1. MgCuSi (I41md): ML-DFT (r2SCAN) plasma energy ħω_p 5.67 eV
2. U₂Ru₃Ge (P-1, triclinic): ML-DFT (r2SCAN) plasma energy ħω_p 1.86 eV
3. LaZn2 (P63/mmc): ML-DFT (r2SCAN) plasma energy ħω_p 3.45 eV
4. Y3Zr4AlGa8 (P4mm): ML-DFT (r2SCAN) plasma energy ħω_p 3.44 eV
5. ScFe3Ga2 (P6/mmm): ML-DFT (r2SCAN) plasma energy ħω_p 3.30 eV
6. AlGaBi₂Pd₇Rh (P-62m, hexagonal): ML-DFT (r2SCAN) plasma energy ħω_p 3.62 eV
7. TiNi2 (Fd-3m): ML-DFT (r2SCAN) plasma energy ħω_p 3.22 eV
8. Rh₂AgSn₄ (R-3m, rhombohedral): ML-DFT (r2SCAN) plasma energy ħω_p 5.64 eV
9. Ba₈Ge (I4/mmm, tetragonal): ML-DFT (r2SCAN) plasma energy ħω_p 1.45 eV
10. La₂Al₆Cu₄SiAg (R-3m, rhombohedral): ML-DFT (r2SCAN) plasma energy ħω_p 4.10 eV
11. SrHf₂Mg₃Au₆ (Pm, monoclinic): ML-DFT (r2SCAN) plasma energy ħω_p 3.64 eV
12. Ag₂Br₃ (R-3c, rhombohedral): ML-r2SCAN+rVV10 plasma energy ħω_p 2.16 eV
13. Ba₈CaCdCu₆O₁₈ (C2, monoclinic): ML-DFT (r2SCAN) plasma energy ħω_p 1.16 eV
14. Ba₃₂Al₃Ga₂CuSn₆ (Amm2, orthorhombic): ML-DFT (r2SCAN) plasma energy ħω_p 0.89 eV
15. YbSc₃Ga₂Ge₅Rh₂ (Pmm2, orthorhombic): ML-DFT (r2SCAN) plasma energy ħω_p 2.93 eV
16. Nb3InBi (P4/nmm): ML-r2SCAN+rVV10 plasma energy ħω_p 3.51 eV